Rough figures, taken from calculations and perturbed at random

Q: What does approximate DFT-r2SCAN give for Au migration by the interstitial mechanism in YF3 (Pnma) (orthorhombic, charge -1)?
A: The 3D migration barrier is 0.89 eV.